Surrogate-model predictions

Formula  Method  Remark  Work of separation [J/m²]
NbGa₃(101) (I4/mmm) grown on niobium arsenide (001) (I4₁md)  ML-predicted r2SCAN+rVV10  -  4.12
Cr₅B₃(001) (I4/mcm) grown on TbHg(110) (Pm3̄m)  ML-predicted r2SCAN+rVV10  -  3.64
BaMg₂P₂(0001) (P3̄m1) grown on tungsten trioxide (001) (P4/nmm)  ML-predicted r2SCAN+rVV10  -  0.76
beryllium(0001)/polar orthorhombic hafnia-type hafnium oxide (100) interface  ML-predicted r2SCAN+rVV10  this method failed a lab check: a work of adhesion's change between two substrates  1.17
strontium stannate (001) (Pnma) grown on AlInP₂(112) (P4̄m2) [zincblende (110)]  ML-predicted r2SCAN+rVV10  -  1.77
iron(110)/Ta-terminated ditantalum nitride (101̄1) interface  ML-predicted r2SCAN+rVV10  this method has passed no lab check, and failed one on pairs that react  4.91
CuAl(001) (C2/m) grown on iridium triarsenide (100) (Im3̄)  ML-predicted r2SCAN+rVV10  this method failed a lab check: work of separation  2.07
tantalum hemicarbide (0001) (P3̄m1) grown on Nb₆C₅(111̄) (C2/m)  ML-predicted r2SCAN+rVV10  -  4.3
Ti₅Al₂C₃(0001) (R3̄m) grown on CaZn₂As₂(101̄1) (P3̄m1)  ML-predicted r2SCAN+rVV10  this method failed a lab check: work of separation  2.26
LaZn(110) (Pm3̄m) grown on PrHg(111) (Pm3̄m)  ML-predicted r2SCAN+rVV10  -  1.77
bismuth oxyselenide (101) (I4/mmm) grown on scandium phosphate (100) (I4₁/amd)  ML-predicted r2SCAN+rVV10  -  0.43
vanadium diboride (101̄2) (P6/mmm) grown on trinickel silicide (111) (Pm3̄m)  ML-predicted r2SCAN+rVV10  -  4.18
pentatitanium trisilicide (101̄0) (P6₃/mcm) grown on nickel arsenide (101̄0) (P6₃/mmc)  ML-predicted r2SCAN+rVV10  -  3.57
Cmcm TaB(010) on R-3 MgPSe3(0001)  ML-predicted r2SCAN+rVV10  this method failed a lab check: work of separation  3.03
NaInS₂(101̄4) (R3̄m) grown on silicon nitride (101̄0) (P31c)  ML-predicted r2SCAN+rVV10  -  1.27
tungsten(110)/indium tantalate (010) interface  ML-predicted r2SCAN+rVV10  this method failed a lab check: a work of adhesion's change between two substrates  2.28
Fd-3m C(111) on R-3 ZnGeO3(0001)  ML-predicted r2SCAN+rVV10  -  0.7
BaNb₇O₉(001) (P4/mmm) grown on lead sulfide (100) (Fm3̄m)  ML-predicted r2SCAN+rVV10  this method failed a lab check: work of separation  1.24
yttrium tetraboride (100) (P4/mbm) grown on barium zirconate (100) (Pm3̄m)  ML-predicted r2SCAN+rVV10  this method failed a lab check: work of separation  2
diplatinum silicide (112) (I4/mmm) grown on tungsten carbide (101̄0) (P6̄m2)  ML-predicted r2SCAN+rVV10  -  3.18
FeCo(110) (Pm3̄m) grown on NdMg₂(110) (Fd3̄m)  ML-predicted r2SCAN+rVV10  -  2.91
thulium oxysulfide (0001) (P3̄m1) grown on aluminum phosphate (0001) (P3₁21)  ML-predicted r2SCAN+rVV10  -  1.45
zinc selenide (100) (F4̄3m) grown on Ga₂AsP(001) (P4̄m2) [zincblende (100)]  ML-predicted r2SCAN+rVV10  -  1.34
Pnma MoGe2(101) on Fm-3m Ni(100)  ML-predicted r2SCAN+rVV10  -  3.9
Ba₃SnO(110) (Pm3̄m) grown on AlGaAs₂(112) (P4̄m2) [zincblende (110)]  ML-predicted r2SCAN+rVV10  this method failed a lab check: work of separation  0.96
tantalum(110) (Im3̄m) grown on TiIr₃(110) (Pm3̄m)  ML-predicted r2SCAN+rVV10  -  6.44
Y₂BiO₂(101) (I4/mmm) grown on Li₂PdO₂(001) (Immm)  ML-predicted r2SCAN+rVV10  this method failed a lab check: work of separation  1.54
CuAu(101)/rhenium diboride (101̄0) interface  ML-predicted r2SCAN+rVV10  this method has passed no lab check, and failed one on pairs that react  3.34
Zr₅Te₆(101̄0) (P3̄m1) grown on platinum monogermanide (011) (Pnma)  ML-predicted r2SCAN+rVV10  -  1.15
YGa₂(112̄0) (P6/mmm) grown on yttrium dihydride (111) (Fm3̄m)  ML-predicted r2SCAN+rVV10  -  1.7
KNdS₂(101̄4) (R3̄m) grown on sodium bromide (100) (Fm3̄m)  ML-predicted r2SCAN+rVV10  -  0.57
palladium monogermanide (011) (Pnma) grown on dinickel germanide (100) (Pnma)  ML-predicted r2SCAN+rVV10  -  2.19